Estimates for ideal, clean interfaces

When a cubic SrTiO$_{3}$(110)/orthorhombic Sc$_{2}$Se$_{3}$(001) stack is calculated with ML-predicted r2SCAN+rVV10, the work of separation is 1.33 J/m².
When a cubic ZrO$_{2}$(110)/cubic Li$_{2}$S(110) stack is calculated with ML-predicted r2SCAN+rVV10, the work of separation is 1.01 J/m².
We ran ML-predicted r2SCAN+rVV10 on an orthorhombic Y$_{3}$TaO$_{7}$(100)/orthorhombic CaCl$_{2}$(010) stack and found that its work of separation is 0.68 J/m².
We ran ML-predicted r2SCAN+rVV10 on Fe2O3(0001) [R-3c] with a BaSnF6(11-20) [R-3] overlayer and found that its work of separation is 0.49 J/m².
We ran ML-predicted r2SCAN+rVV10 on a cubic YPt$_{3}$(110)/cubic Nb$_{3}$Al$_{2}$C(110) stack and found that its work of separation is 5.32 J/m².
We ran ML-predicted r2SCAN+rVV10 on a D03 LaMg$_{3}$(110)/fcc Cu(100) stack and found that its work of separation is 2.6 J/m².
When a hexagonal Cd(0001)/rhombohedral RbTmS$_{2}$(0001) stack is calculated with ML-predicted r2SCAN+rVV10 (remark: this method failed a lab check: work of separation), the work of separation is 0.25 J/m².
We ran ML-predicted r2SCAN+rVV10 on I41md NbP(001) on P4/mmm TiAlN2(110) [rock salt (100)] and found that its work of separation is 2.55 J/m².
We ran ML-predicted r2SCAN+rVV10 on a hexagonal Zr$_{5}$Al$_{3}$C(10$\bar{1}$0)/orthorhombic LaYO$_{3}$(100) stack (remark: this method failed a lab check: work of separation) and found that its work of separation is 1.92 J/m².
We ran ML-predicted r2SCAN+rVV10 on an orthorhombic CuTe(001)/triclinic Mg$_{2}$V$_{2}$O$_{7}$(010) stack (remark: this method failed a lab check: work of separation) and found that its work of separation is 0.32 J/m².
When P-3m1 Ta2C(01-11) on Pbca PdSe2(001) is calculated with ML-predicted r2SCAN+rVV10 (remark: this method failed a lab check: work of separation), the work of separation is 2.1 J/m².
We ran ML-predicted r2SCAN+rVV10 on a B2 NdHg(111)/tetragonal Ti$_{2}$N(210) stack and found that its work of separation is 2.52 J/m².
We ran ML-predicted r2SCAN+rVV10 on an orthorhombic Fe$_{3}$Al$_{2}$Si$_{4}$(010)/cubic NiAl(110) stack and found that its work of separation is 2.71 J/m².
When a trigonal Sm$_{2}$O$_{2}$S(0001)/TiO$_{2}$(110) [P4$_{2}$/mnm] stack is calculated with ML-predicted r2SCAN+rVV10, the work of separation is 1.24 J/m².
When a monoclinic Ni$_{3}$Sn$_{4}$(100)/orthorhombic HfSi(001) stack is calculated with ML-predicted r2SCAN+rVV10, the work of separation is 2.8 J/m².
We ran ML-predicted r2SCAN+rVV10 on a monoclinic NbTe$_{2}$(10$\bar{1}$)/cubic C(100) stack (remark: this method failed a lab check: work of separation) and found that its work of separation is 1.33 J/m².
We ran ML-predicted r2SCAN+rVV10 on a CsCl-type HoRh(100)/rhombohedral BaTiO$_{3}$(11$\bar{2}$0) stack (remark: this method failed a lab check: work of separation) and found that its work of separation is 2.13 J/m².
We ran ML-predicted r2SCAN+rVV10 on a body-centered cubic Nb(110)/cubic MgPd(110) stack and found that its work of separation is 2.94 J/m².
When P63/mmc PtSn(10-10) on Pnma IrSi(010) is calculated with ML-predicted r2SCAN+rVV10, the work of separation is 2.17 J/m².
We ran ML-predicted r2SCAN+rVV10 on a rhombohedral PdCoO$_{2}$(0001)/orthorhombic Pd$_{3}$S(111) stack and found that its work of separation is 3.3 J/m².
We ran ML-predicted r2SCAN+rVV10 on a hexagonal Zr(10$\bar{1}$1)/orthorhombic Ag$_{2}$SeO$_{4}$(001) stack (remark: this method failed a lab check: work of separation) and found that its work of separation is 6.78 J/m².
When a cubic CuBr(110)/trigonal SnSe$_{2}$(0001) stack is calculated with ML-predicted r2SCAN+rVV10, the work of separation is 0.18 J/m².
When a hexagonal Co(10$\bar{1}$1)/C54 RuAl$_{2}$(001) stack is calculated with ML-predicted r2SCAN+rVV10 (remark: this method failed a lab check: work of separation), the work of separation is 3.91 J/m².
When a hexagonal Pt$_{2}$Si$_{3}$(0001)/cubic FeNi$_{3}$(100) stack is calculated with ML-predicted r2SCAN+rVV10, the work of separation is 3.7 J/m².
When a cubic La(100)/α-Ta(110) stack is calculated with ML-predicted r2SCAN+rVV10, the work of separation is 2.73 J/m².
When a cubic SrMg(110)/tetragonal Sn(110) stack is calculated with ML-predicted r2SCAN+rVV10, the work of separation is 1.6 J/m².
We ran ML-predicted r2SCAN+rVV10 on a tetragonal Rb$_{2}$CaH$_{4}$(001)/cubic SrS(100) stack and found that its work of separation is 0.54 J/m².
When a tetragonal Pd$_{4}$Se(100)/hexagonal Ti(0001) stack is calculated with ML-predicted r2SCAN+rVV10, the work of separation is 5.37 J/m².
We ran ML-predicted r2SCAN+rVV10 on Pm-3m HoMg(100) on P6/mmm HfB2(0001) and found that its work of separation is 4.33 J/m².
When a TiO$_{2}$(112) [I4$_{1}$/amd]/cubic RuS$_{2}$(100) stack is calculated with ML-predicted r2SCAN+rVV10, the work of separation is 1.05 J/m².
We ran ML-predicted r2SCAN+rVV10 on a face-centered cubic Ni(111)/calcium ferrite-type SrIn$_{2}$O$_{4}$(100) stack (remark: this method failed a lab check: work of separation) and found that its work of separation is 2.35 J/m².
We ran ML-predicted r2SCAN+rVV10 on a rhombohedral Bi$_{4}$Se$_{3}$(0001)/cubic antiperovskite K$_{3}$OI(110) stack (remark: this method failed a lab check: work of separation) and found that its work of separation is 0.3 J/m².